1. CsNi3O4 in P3121, No. 152: ML-r2SCAN+U bulk elastic modulus 77 GPa
2. La2IrIn8 in P4/mmm: ML-r2SCAN bulk elastic modulus 66 GPa
3. PbPd2O6 in P21212, No. 18: ML-r2SCAN bulk elastic modulus 165 GPa
4. C12H12N2O3S in P-1, No. 2: ML-r2SCAN bulk elastic modulus 12.1 GPa
5. ThMn12-type YCo12: ML-r2SCAN+rVV10 bulk elastic modulus 179 GPa
6. Cs7Pb7O9(BO3) in R3: ML-r2SCAN+rVV10 bulk elastic modulus 22.8 GPa
7. HfNbZn10 in P4/mbm, No. 127: ML-r2SCAN bulk elastic modulus 116 GPa
8. Zr30In4BCTl18 in P31m, No. 157: ML-r2SCAN bulk elastic modulus 102 GPa
9. Mn2Ti3V(PO4)6 in P1, No. 1: ML-r2SCAN+U bulk elastic modulus 140 GPa
10. La3FePd2 in P4/mmm, No. 123: ML-r2SCAN bulk elastic modulus 63 GPa
11. Mn4AgLi2 in R-3m, No. 166: ML-r2SCAN bulk elastic modulus 55 GPa
12. ThCo3 in Cmcm, No. 63: ML-r2SCAN bulk elastic modulus 115 GPa
13. Bi14SnTcAs8S12 in P3m1, No. 156: ML-r2SCAN bulk elastic modulus 34.9 GPa
14. ZnSi8C8 in P-6m2, No. 187: ML-PBEsol bulk elastic modulus 202 GPa
15. Al2VGe2O8 in P21/c, No. 14: ML-r2SCAN+U bulk elastic modulus 115 GPa
16. La7Hf3Ni3Pd16 in P63/mmc: ML-r2SCAN bulk elastic modulus 115 GPa